LaCd (110) deposited on Co2Si (001) | ML-r2SCAN+rVV10 (remark: this method failed a lab check) | work of separation 3.0 J/m²
TaS2 (0001) deposited on Ba3P4 (010) | ML-r2SCAN+rVV10 (remark: this method failed a lab check) | work of separation 1.0 J/m²
SiO2 (001) [P41212] deposited on Gd2O3 (110) | ML-r2SCAN+rVV10 (remark: this method failed a lab check) | work of separation 2.5 J/m²
I4/m Hf5Te4(110) on Fd-3m La2Hf2O7(110) | ML-r2SCAN+rVV10 (remark: this method failed a lab check) | work of separation 0.8 J/m²
Co2MnGe (111) deposited on Sc2S3 (001) | ML-r2SCAN+rVV10 (remark: this method failed a lab check) | work of separation 2.0 J/m²
TbTe (100) deposited on Hf2Te (001) | ML-r2SCAN+rVV10 (remark: this method failed a lab check) | work of separation 1.0 J/m²
R-3m MoB2(10-14) on P63/mmc Zr3Al3C5(0001) | ML-r2SCAN+rVV10 (remark: this method failed a lab check) | work of separation 3.1 J/m²
AuZn (100) deposited on ScAlCO (10-11) | ML-r2SCAN+rVV10 (remark: this method failed a lab check) | work of separation 2.0 J/m²